Estimated by a model fitted to DFT

formula	case	method	complex binding energy ((Ta_Hf-Ti_Hf) (q = +2) formed from Ta_Hf (q = +1) + Ti_Hf (q = +1), > 0 is attractive) [eV]
ferroelectric orthorhombic HfO₂	Ti at the Hf position adjacent to Ta at the Hf position	ML-HSE06	0.03